Surrogate-model predictions

ML-estimated r²SCAN+rVV10 run on Fd-3m Si(111) on F-43m InSb(110) finished: work of separation = 1.72 J/m²
ML-estimated r²SCAN+rVV10 run on Fm-3m Pd(111) on P-3m1 CaMg2As2(0001) (remark: this method failed a lab check: work of separation) finished: work of separation = 2.1 J/m²
ML-estimated r²SCAN+rVV10 run on RuAl(110) in contact with TiSi(001) (remark: this method has passed no lab check, and failed one on pairs that react) finished: work of separation = 3.8 J/m²
ML-estimated r²SCAN+rVV10 run on Pm-3m MgAu(100) on Ccce AuSn4(010) finished: work of separation = 1.5 J/m²
ML-estimated r²SCAN+rVV10 run on PdSe2(001) on Cu3TaTe4(100) finished: work of separation = 0.6 J/m²
ML-estimated r²SCAN+rVV10 run on Pm-3m ZrRh3(110) on Pm-3m HfRu(111) finished: work of separation = 5.09 J/m²
ML-estimated r²SCAN+rVV10 run on Al3Sc(111) in contact with polar orthorhombic hafnia-type HfO2(110) (remark: this method failed a lab check: a work of adhesion's change between two substrates) finished: work of separation = 1.5 J/m²
ML-estimated r²SCAN+rVV10 run on As2O5(101) on SrMg2Bi2(0001) finished: work of separation = 2.15 J/m²
ML-estimated r²SCAN+rVV10 run on BaAgSb(0001) on Ca3VN3(010) finished: work of separation = 0.91 J/m²
ML-estimated r²SCAN+rVV10 run on Y3TaO7(100) on ZrSe3(001) finished: work of separation = 0.38 J/m²
ML-estimated r²SCAN+rVV10 run on BaTiF6(11-20) on rhombohedral Ga2O3(0001) finished: work of separation = 0.47 J/m²
ML-estimated r²SCAN+rVV10 run on Pm-3m Ca3BiN(100) on F-43m BAs(100) finished: work of separation = 2.14 J/m²
ML-estimated r²SCAN+rVV10 run on P4/mmm MnAl(001) on P42/mnm RuO2(100) finished: work of separation = 4.32 J/m²
ML-estimated r²SCAN+rVV10 run on CoGa3(001) on PdAs2(100) finished: work of separation = 2.4 J/m²
ML-estimated r²SCAN+rVV10 run on Pm-3n Nb3Te(111) on Fm-3m Cu(110) finished: work of separation = 3.89 J/m²
ML-estimated r²SCAN+rVV10 run on C2/m NbSb2(20-1) on Fm-3m Ag(110) finished: work of separation = 1.54 J/m²
ML-estimated r²SCAN+rVV10 run on monoclinic MoO2(100) on MoC(11-20) finished: work of separation = 2.98 J/m²
ML-estimated r²SCAN+rVV10 run on HfIr3(111) on Na3Sb(10-10) (remark: this method failed a lab check: work of separation) finished: work of separation = 1.29 J/m²
ML-estimated r²SCAN+rVV10 run on BaZnOS(010) on RbLuS2(10-14) finished: work of separation = 0.47 J/m²
ML-estimated r²SCAN+rVV10 run on LiPb(11-20) on As2Se3(010) (remark: this method failed a lab check: work of separation) finished: work of separation = 0.54 J/m²
ML-estimated r²SCAN+rVV10 run on Mo3B2(100) on Ta3B2(100) finished: work of separation = 8.17 J/m²
ML-estimated r²SCAN+rVV10 run on HfB12(111) on LaN(100) (remark: this method failed a lab check: work of separation) finished: work of separation = 2.65 J/m²
ML-estimated r²SCAN+rVV10 run on Fm-3m Ag(110) on P-3m1 HfTe2(0001) finished: work of separation = 0.85 J/m²
ML-estimated r²SCAN+rVV10 run on ZnGeP2(110) on ScPtSb(110) finished: work of separation = 1.52 J/m²
ML-estimated r²SCAN+rVV10 run on Cu(001) in contact with LaGaO3(120) (remark: this method failed a lab check: a work of adhesion's change between two substrates) finished: work of separation = 1.19 J/m²
ML-estimated r²SCAN+rVV10 run on Ta(110) on Pt3Te4(0001) finished: work of separation = 2.22 J/m²
ML-estimated r²SCAN+rVV10 run on Mo3Si(110) on Nb3S4(10-10) finished: work of separation = 2.58 J/m²
ML-estimated r²SCAN+rVV10 run on Pbcn Mo2C(101) on Imma BaAg2(011) finished: work of separation = 2 J/m²
ML-estimated r²SCAN+rVV10 run on VRh3(110) on NaScO2(10-14) (remark: this method failed a lab check: work of separation) finished: work of separation = 1.34 J/m²
ML-estimated r²SCAN+rVV10 run on P43212 Cu2S(100) on Cmce BaB2Se6(001) finished: work of separation = 0.28 J/m²
ML-estimated r²SCAN+rVV10 run on P4/nmm Ta2Se(001) on P-31m Ta2N(10-10) finished: work of separation = 1.5 J/m²
ML-estimated r²SCAN+rVV10 run on Pm-3m BaNbO3(110) on P43212 Cu2S(101) (remark: this method failed a lab check: work of separation) finished: work of separation = 1.21 J/m²